Estimates, from a fitted model

For each compound: ML-estimated mean atomic volume [Å³]; ML-estimated formation energy [eV/atom]; ML-estimated bulk modulus [GPa]
CoOsBiO6: 12.62 -1.19 107
CaEu2C2O8: 12.07 -2.74 105
NdH7PS2NO8: 10.68 -1.59 36.0
Fe2P2H7NO10: 9.45 -1.54 52
MnIH5C2O4: 12.72 -0.94 20.1
Tl2V2H2O7: 14.54 -1.71 30.4
Ti3GaC2: 12.53 -0.89 175
CeRbSe4 (P4/nbm): 30.2 -1.39 30.6
CdCu: 15.72 -0.04 95
SiH11C6Cl3O10: 11.54 -0.91 11.1
Cu0.3Pt0.7O: 11.74 -0.58 186
Cl2CuO3W: 16.82 -1.54 41.4
Rb2Tb4Ag4S9 (C2/m): 23.9 -1.56 53
NaCoPO4F: 11.19 -2.30 77
Ca17Al2.4Ga0.6O7 (P42/ncm): 23.1 -1.76 52
PrP5O14: 13.14 -2.66 54